Estimates from a network trained on simulations

- film of NaI (100) on GaPO$_{4}$ (0001): ML-r2SCAN+rVV10 (remark: this method failed a lab check) work of separation 0.94 J/m²
- film of LiZnN (110) on cubic BN (110): ML-r2SCAN+rVV10 (remark: this method failed a lab check) work of separation 1.50 J/m²
- film of TiC (100) on Ba$_{2}$ZrO$_{4}$ (001): ML-r2SCAN+rVV10 (remark: this method failed a lab check) work of separation 0.92 J/m²
- film of Pd$_{3}$S (110) on A15 W (111): ML-r2SCAN+rVV10 (remark: this method failed a lab check) work of separation 5.03 J/m²
- film of PtCoO$_{2}$ (0001) on cubic SrHfO$_{3}$ (100): ML-r2SCAN+rVV10 (remark: this method failed a lab check) work of separation 2.64 J/m²
- film of KrF$_{2}$ (101) on Ba$_{3}$GeO (010): ML-r2SCAN+rVV10 (remark: this method failed a lab check) work of separation 3.24 J/m²
- film of RuIn$_{3}$ (100) on SnO$_{2}$ (110), lattice match 2: ML-r2SCAN+rVV10 (remark: this method failed a lab check) work of separation 1.56 J/m²
- film of NbAs (101) on SrMg$_{2}$As$_{2}$ (0001), lattice match 2: ML-r2SCAN+rVV10 (remark: this method failed a lab check) work of separation 1.33 J/m²
- film of In (101) on Ca$_{4}$P$_{2}$O (001), lattice match 2: ML-r2SCAN+rVV10 (remark: this method failed a lab check) work of separation 0.83 J/m²
- film of CoSi$_{2}$ (110) on AlF$_{3}$ (01$\bar{1}$2): ML-r2SCAN+rVV10 (remark: this method failed a lab check) work of separation 0.36 J/m²
- I4/m Ti5Te4(100) on I-4 Hg2GeSe4(001): ML-r2SCAN+rVV10 (remark: this method failed a lab check) work of separation 0.47 J/m²
- film of Bi$_{2}$GeTe$_{4}$ (0001) on TiTe$_{2}$ (0001): ML-r2SCAN+rVV10 (remark: this method failed a lab check) work of separation 0.29 J/m²
- I4/mcm CuAl2(110) on I41/amd TiO2(101): ML-r2SCAN+rVV10 (remark: this method failed a lab check) work of separation 1.31 J/m²
- film of SrN$_{6}$ (001) on PbS (100), lattice match 3: ML-r2SCAN+rVV10 (remark: this method failed a lab check) work of separation 0.28 J/m²
- film of Cu$_{2}$SnS$_{3}$ (010) on Sb$_{2}$Te$_{3}$ (0001): ML-r2SCAN+rVV10 (remark: this method failed a lab check) work of separation 0.31 J/m²
- film of Tb (0001) on NaI (110), lattice match 3: ML-r2SCAN+rVV10 (remark: this method failed a lab check) work of separation 0.67 J/m²
- film of Pt (100) on Ca$_{3}$BiN (110): ML-r2SCAN+rVV10 (remark: this method failed a lab check) work of separation 2.29 J/m²
- film of NaHoS$_{2}$ (10$\bar{1}$4) on K$_{2}$PdCl$_{4}$ (001): ML-r2SCAN+rVV10 (remark: this method failed a lab check) work of separation 0.32 J/m²
- film of AlInN$_{2}$ (110) [wurtzite (10-10)] on triclinic HfZrO$_{4}$ (110) [baddeleyite (110)]: ML-r2SCAN+rVV10 (remark: this method failed a lab check) work of separation 2.33 J/m²
- film of Ti (0001) on LaYO$_{3}$ (100): ML-r2SCAN+rVV10 (remark: this method failed a lab check) work of separation 2.31 J/m²
- film of Cr$_{3}$C$_{2}$ (001) on Ag$_{2}$GeS$_{3}$ (010): ML-r2SCAN+rVV10 (remark: this method failed a lab check) work of separation 2.74 J/m²
- film of YB$_{4}$ (100) on TiTc (110): ML-r2SCAN+rVV10 (remark: this method failed a lab check) work of separation 3.37 J/m²
- film of ScAlN$_{2}$ (010) [wurtzite (10-10)] on cubic GaN (111)A, lattice match 2: ML-r2SCAN+rVV10 (remark: this method failed a lab check) work of separation 3.29 J/m²
- film of HgCdTe$_{2}$ (100) [zincblende (110)] on YF$_{3}$ (010): ML-r2SCAN+rVV10 (remark: this method failed a lab check) work of separation 0.25 J/m²
- Fm-3m SrS(100) on P4/nmm ThOS(001): ML-r2SCAN+rVV10 (remark: this method failed a lab check) work of separation 0.62 J/m²
- Cmcm YGe(001) on F-43m ZnS(110): ML-r2SCAN+rVV10 (remark: this method failed a lab check) work of separation 1.13 J/m²
- film of InP (100) on CdCN$_{2}$ (01$\bar{1}$2), lattice match 2: ML-r2SCAN+rVV10 (remark: this method failed a lab check) work of separation 0.65 J/m²
- film of Ti$_{5}$Si$_{4}$ (001) on HfTe$_{2}$ (0001): ML-r2SCAN+rVV10 (remark: this method failed a lab check) work of separation 1.13 J/m²
- film of monoclinic MoO$_{2}$ (010) on Ho$_{2}$O$_{3}$ (110): ML-r2SCAN+rVV10 (remark: this method failed a lab check) work of separation 1.33 J/m²
- film of SrF$_{2}$ (111) on ZnTe (100): ML-r2SCAN+rVV10 (remark: this method failed a lab check) work of separation 0.39 J/m²
- film of TiSi$_{2}$ (010) (Cmcm) on CrF$_{3}$ (01$\bar{1}$2) (R$\bar{3}$c): ML-r2SCAN+rVV10 (remark: this method failed a lab check) work of separation 1.84 J/m²
- film of Al (110) on V$_{3}$Si (110): ML-r2SCAN+rVV10 (remark: this method failed a lab check) work of separation 4.45 J/m²